Estimates, from a fitted model

# ML-estimated band-gap energy [eV]; ML-estimated melting temperature [kelvin]; ML-estimated formation enthalpy [eV/atom]; ML-estimated room-temperature thermal conductivity [W/(m K)]
GaCuTi4O8, 0.55, 1903, -2.75, 2.50
VSnIr, 0.85, 1807, -0.41, 10.0
Mn2.85Zn0.15O4, 2.25, 1750, -2.03, 4.33
Na0.97K0.03SrAs, 1.30, 1439, -1.00, 1.61
Cu1.84Ni0.16O, 2.41, 1452, -0.64, 3.63
Al6NAs5, 1.65, 1740, -0.66, 7.6
InGe2I3O13, 4.06, 935, -1.01, 1.49
Ba11Bi3As2Br3O19, 3.23, 1634, -2.47, 0.90
GePb2Cl2O3, 3.76, 1012, -1.51, 1.01
TaAlZn2O6, 4.57, 1791, -2.68, 3.04
BaPAuO5 [P31], 2.77, 1341, -2.22, 2.68
Sr4Mg3Ga2B4O16, 5.32, 1549, -2.97, 2.27
FeBi2TeO6, 2.13, 1117, -1.27, 1.32
Rb2Fe3As3S10, 1.39, 877, -0.60, 1.43
Cu0.42Bi1.2Y0.8Se3, 0.80, 1212, -0.92, 0.60
Nd0.9Eu0.1ZnAsO [P4/nmm], 1.60, 1785, -1.96, 2.63
Sr0.5Ba0.5GeS3, 3.12, 1220, -1.34, 0.82
Na4Al4Ge19, 0.77, 793, -0.09, 7.9
Sr0.72Sn0.28Se, 1.79, 1585, -1.73, 1.07
V2Cu4.95Pb0.05O10, 1.96, 1242, -1.46, 2.37
Ca0.05Ba0.95RuO3, 0.27, 1716, -2.07, 1.63
Ba0.9Sr0.1SnS3, 1.89, 1241, -1.36, 0.77
C3DyIn3, 1.03, 1432, 0.11, 8.5
Cs0.66Rb1.34Ba3P4O14, 6.39, 1404, -2.95, 1.21